Estimated by a model fitted to DFT

When a complex of N replacing a C atom and interstitial Cr in 4H-SiC is calculated with estimated HSE06 (remark: shallow levels aren't counted), the ε(+1/0) referenced to the valence band edge is 2.38 eV. When a complex of an extra, interstitial Fe atom and a N interstitial in monoclinic HfO2 (space group P21/c) is calculated with estimated HSE06, the neutral-state association energy is 1.96 eV.